Estimates for ideal, clean interfaces

compound & theory & remark & result \\
\hline
cubic CoSi(111) on orthorhombic CoGe$_2$(110) & surrogate r2SCAN+rVV10 & - & work of separation (WoS) 3.64 J/m^2 \\
Fm-3m HoTe(100) on I4/mcm Mo5Ge3(100) & surrogate r2SCAN+rVV10 & - & work of separation (WoS) 1.76 J/m^2 \\
TiN(001) on top of ZnGa$_2$O$_4$(001) (spinel type) & surrogate r2SCAN+rVV10 & this method failed a lab check: a work of adhesion's change between two substrates & interfacial cleavage energy 2.11 J/m^2 \\
Im-3m V(111) on P6/mmm SrPd5(10-10) & surrogate r2SCAN+rVV10 & - & work of separation (WoS) 5 J/m^2 \\
orthorhombic Fe$_3$Al$_2$Si$_4$(010) on monoclinic Hf$_2$Te(100) & surrogate r2SCAN+rVV10 & - & work of separation (WoS) 2.48 J/m^2 \\
tetragonal CuInS$_2$(101) on GaSe(0001) (P6$_3$/mmc) & surrogate r2SCAN+rVV10 & - & work of separation (WoS) 0.22 J/m^2 \\
Pm-3m YAg(110) on R-3m RbSmO2(0001) & surrogate r2SCAN+rVV10 & this method failed a lab check: work of separation & work of separation (WoS) 0.29 J/m^2 \\
hexagonal Zr$_3$Al$_3$C$_5$(0001) on orthorhombic HfSi(001) & surrogate r2SCAN+rVV10 & - & work of separation (WoS) 2.29 J/m^2 \\
Fm-3m Pt(100) on Imma Zn2SnO4(001) [spinel (100)] & surrogate r2SCAN+rVV10 & this method failed a lab check: work of separation & work of separation (WoS) 2.04 J/m^2 \\
hexagonal Ti$_5$Si$_3$(10$\bar{1}$0) on tetragonal Ba$_4$As$_2$O(001) & surrogate r2SCAN+rVV10 & this method failed a lab check: work of separation & work of separation (WoS) 1.47 J/m^2 \\
cubic V$_3$Sn(100) on delafossite PtCoO$_2$(11$\bar{2}$0) & surrogate r2SCAN+rVV10 & - & work of separation (WoS) 3.97 J/m^2 \\
hexagonal TaB$_2$(0001) on hexagonal Y$_5$Ge$_3$(10$\bar{1}$0) & surrogate r2SCAN+rVV10 & - & work of separation (WoS) 3.59 J/m^2 \\
orthorhombic TiSi(001) on cubic YH$_2$(111) & surrogate r2SCAN+rVV10 & - & work of separation (WoS) 2.31 J/m^2 \\
CsCl-type ThTe(100) on CsCl-type TmTl(111) & surrogate r2SCAN+rVV10 & - & work of separation (WoS) 2.36 J/m^2 \\
413 MAX phase AlTi$_4$N$_3$(0001) on monoclinic InTaO$_4$(110) & surrogate r2SCAN+rVV10 & this method failed a lab check: work of separation & work of separation (WoS) 3.17 J/m^2 \\
tetragonal FePd(101) on cubic Mo$_3$Si(111) & surrogate r2SCAN+rVV10 & - & work of separation (WoS) 3.95 J/m^2 \\
P-421c Pd4S(001) on Pm-3m Cu3Au(100) & surrogate r2SCAN+rVV10 & - & work of separation (WoS) 3.89 J/m^2 \\
cubic V$_3$Sn(111) on tetragonal PtS(100) & surrogate r2SCAN+rVV10 & this method failed a lab check: work of separation & work of separation (WoS) 3.85 J/m^2 \\
P63/mmc Pm(0001) on Im-3m Nb(110) & surrogate r2SCAN+rVV10 & - & work of separation (WoS) 2.88 J/m^2 \\
Hf(0001) on top of LaGaO$_3$(100) (orthorhombic perovskite type) & surrogate r2SCAN+rVV10 & this method failed a lab check: a work of adhesion's change between two substrates & interfacial cleavage energy 3.44 J/m^2 \\
cubic YSe(100) on hexagonal MnAs(10$\bar{1}$0) & surrogate r2SCAN+rVV10 & - & work of separation (WoS) 1.2 J/m^2 \\
Al3Sc(111) on LaInO3(001) (orthorhombic perovskite structure) & surrogate r2SCAN+rVV10 & this method failed a lab check: a work of adhesion's change between two substrates & interfacial cleavage energy 2.16 J/m^2 \\
rhombohedral InBO$_3$(10$\bar{1}$4) on cubic RuGe(100) & surrogate r2SCAN+rVV10 & - & work of separation (WoS) 0.88 J/m^2 \\
Zn(0001) on top of BeO(10$\bar{1}$0) (wurtzite type) & surrogate r2SCAN+rVV10 & this method failed a lab check: a work of adhesion's change between two substrates & interfacial cleavage energy 0.38 J/m^2 \\
monoclinic Hf$_2$Te(001) on monoclinic LaTaO$_4$(001) & surrogate r2SCAN+rVV10 & this method failed a lab check: work of separation & work of separation (WoS) 1.03 J/m^2 \\
TiSi$_2$(010) (Fddd) on orthorhombic Si$_2$N$_2$O(010) & surrogate r2SCAN+rVV10 & this method failed a lab check: work of separation & work of separation (WoS) 2.3 J/m^2 \\
orthorhombic BaB$_2$Se$_6$(001) on orthorhombic LaGaO$_3$(100) & surrogate r2SCAN+rVV10 & - & work of separation (WoS) 0.49 J/m^2 \\
L-Mg$_2$NF(001) on orthorhombic PtGeSe(010) & surrogate r2SCAN+rVV10 & - & work of separation (WoS) 0.67 J/m^2 \\
cubic TiC(100) on hexagonal PtSn(10$\bar{1}$1) & surrogate r2SCAN+rVV10 & - & work of separation (WoS) 2.23 J/m^2 \\
fcc Al(100) on tetragonal Ni$_3$P(110) & surrogate r2SCAN+rVV10 & - & work of separation (WoS) 2.86 J/m^2 \\
chalcopyrite AgGaTe$_2$(110) on tetragonal GeO$_2$(100) & surrogate r2SCAN+rVV10 & - & work of separation (WoS) 0.39 J/m^2 \\
hexagonal Sr(0001) on hexagonal SrAg$_5$(10$\bar{1}$0) & surrogate r2SCAN+rVV10 & - & work of separation (WoS) 1.52 J/m^2 \\